Machine-learning estimates.

Calculations on rhombohedral CdCN2 (01-12) with a cubic AlSb (110) overlayer with ML-r2SCAN+rVV10 with HSE06 band edges yield a valence offset (film less substrate) of 1.65 eV.

Calculations on hexagonal Li3P (0001) with a cubic NaH (100) overlayer with ML-r2SCAN+rVV10 with HSE06 band edges yield a valence offset (film less substrate) of -1.98 eV.

Calculations on orthorhombic GdGaO3 (100) with a cubic LiBr (100) overlayer with ML-r2SCAN+rVV10 with HSE06 band edges (remark: 4f levels left out) yield a valence offset (film less substrate) of 0.91 eV.

With ML-r2SCAN+rVV10 with HSE06 band edges, we obtain for orthorhombic SnS (100) with a trigonal SiO2 (10-10) overlayer a valence offset (film less substrate) of -3.81 eV.

With ML-r2SCAN+rVV10 with HSE06 band edges, we obtain for hexagonal CdSe (10-10) with a HfO2 (010) (Pbca) overlayer a valence offset (film less substrate) of -2.63 eV.

Calculations on F-43m TaRuSb(110) on P4/ncc Se3GeO5(101) with ML-r2SCAN+rVV10 with HSE06 band edges yield a valence offset (film less substrate) of 1.86 eV.

With ML-r2SCAN+rVV10 with HSE06 band edges, we obtain for monoclinic Cu2SiS3 (010) with an InSe (0001) (P63/mmc) overlayer, coincidence cell 2 a valence offset (film less substrate) of 0.36 eV.

With ML-r2SCAN+rVV10 with HSE06 band edges, we obtain for rhombohedral RbLaO2 (10-14) with a cubic Ge (110) overlayer a valence offset (film less substrate) of 2.07 eV.

Calculations on rhombohedral NaYS2 (10-14) with an orthorhombic Si2N2O (110) overlayer, coincidence cell 2 with ML-r2SCAN+rVV10 with HSE06 band edges yield a valence offset (film less substrate) of -0.68 eV.

With ML-r2SCAN+rVV10 with HSE06 band edges, we obtain for rhombohedral MgB9N (0001) with an orthorhombic MgSiN2 (010) overlayer a valence offset (film less substrate) of -1.77 eV.

With ML-r2SCAN+rVV10 with HSE06 band edges, we obtain for hexagonal WSe2 (0001) with an orthorhombic Cs2Se3 (010) overlayer a valence offset (film less substrate) of 0.58 eV.

Calculations on triclinic Mg2V2O7 (001) with a cubic ZnS (110) overlayer with ML-r2SCAN+rVV10 with HSE06 band edges yield a valence offset (film less substrate) of 2.29 eV.